ML estimates for real and hypothetical materials (not first-principles results):

- Y2Si2B (space group Amm2), (001) surface plane: ML-PBEsol surface energy 1.3 J/m2